Machine-learning estimates, not calculations

surrogate r²SCAN+rVV10 predicts that dihafnium silicide (001) on a silver bromide (100) substrate (remark: this method failed a lab check: work of separation) has a work of interfacial separation of 2.3 J m-2.
surrogate r²SCAN+rVV10 gives nickel diantimonide (101) on an indium antimonide (100) substrate (remark: this method failed a lab check: work of separation) a work of interfacial separation of 1 J m-2.
surrogate r²SCAN+rVV10 gives lanthanum bismuthide (100) on a HoHg(100) substrate a work of interfacial separation of 1.6 J m-2.
surrogate r²SCAN+rVV10 gives cubic cadmium sulfide (100) on a strontium hydride chloride (001) substrate a work of interfacial separation of 0.6 J m-2.
surrogate r²SCAN+rVV10 gives barium tungstate (001) with a hafnium(0001) overlayer (remark: this method failed a lab check: a work of adhesion's change between two substrates) a work of separation (WoS) of 2 J m-2.
surrogate r²SCAN+rVV10 predicts that ditantalum silicide (112) on a vanadium aluminum carbide (0001) substrate has a work of interfacial separation of 5 J m-2.
surrogate r²SCAN+rVV10 predicts that Cmcm ScSi(010) on Pm-3m ZrRu(111) has a work of interfacial separation of 3.7 J m-2.
surrogate r²SCAN+rVV10 predicts that copper monotelluride (001) on a NaInS2(10-11) substrate (remark: this method failed a lab check: work of separation) has a work of interfacial separation of 0.2 J m-2.